{"compound": "Ca1 H1 Li1 O4 Si1", "space_group": "P2_1, monoclinic", "system": "S_O defect, in the growth that favours it most", "method": "ML-r²SCAN with HSE06 band edges", "remark": "further charges may be stable", "formation energy for EF in the middle of the band gap [eV]": 2.50}
{"compound": "B2 Ni5 Sc1", "space_group": "Immm, orthorhombic", "system": "(Sc_B + B_Sc) defect complex, charge: 0", "method": "ML-DFT-r2SCAN", "site-exchange energy for two neighboring atoms [eV]": 3.42}